# Learned estimates of DFT results for possibly hypothetical materials (not first-principles results)

crystal	space group	system	functional	remark	result
Pd4Ge2As	P4/mmm	(112) surface plane	ML-r²SCAN	-	surface energy σ 0.8 J m⁻²
face-centered cubic Pd	-	dilute limit of Sc doping	ML-r²SCAN	-	solution energy relative to the elemental solute -3.7 eV
Cr3Si on CdSe(0001)	-	-	ML-r²SCAN	-	interfacial energy γ 1.7 J m⁻²
NdZn3V4O12	Im-3	-	ML-r²SCAN	4f levels left out	predicted band gap 0.0 eV